Machine-learning estimates, not calculations

{"formula": "baddeleyite-type hafnium oxide", "case": "Mn-N pair (Mn_Hf–N_O)", "xc": "ML-estimated DFT-HSE06", "remark": "shallow levels aren't counted", "(-/0) thermodynamic transition level above the valence band edge [eV]": 2.25}